Estimated by a model fitted to DFT

tetragonal MoSi2(001)/hexagonal GaS(0001) junction
functional: ML-r²SCAN+rVV10
remark: this method failed a lab check: work of separation
work of separation: 0.38 J m⁻²